| Compound | Symmetry | Method | Volume [Å³ per atom] |
|---|---|---|---|
| Ca₂CuSi | R3m, rhombohedral | ML-r²SCAN+rVV10 | 27.2 |
| Ba₅HfIn₃O₁₈Pb₃ | C2/m, monoclinic | ML-r²SCAN | 14.9 |